Estimated by a model fitted to DFT

formula; symmetry; system; method; remark; result
hexagonal GaN; -; Re-on-Ga substitution complexed with a Sb-on-Ga substitution; estimated hybrid DFT (HSE06); -; binding energy (positive if they attract) (Re_Ga(+3) + Sb_Ga(+2) → Re_Ga–Sb_Ga(+5)) -2.37 eV
4H-SiC; -; Ag-on-Si substitution complexed with a S-on-C substitution; surrogate hybrid DFT (HSE06); -; binding energy (positive if they attract) (Fermi level at the valence band's top) 0.7 eV
monoclinic HfO2; P21/c; Ca on Hf's site next to Re on Hf's site; estimated hybrid DFT (HSE06); shallow levels aren't counted; transition level above valence band (0/-1) 3.05 eV
zinc blende GaAs; F-43m; interstitial Li atom complexed with an interstitial Na atom; surrogate hybrid DFT (HSE06); shallow levels aren't counted; transition level above valence band (+2/0) 1.24 eV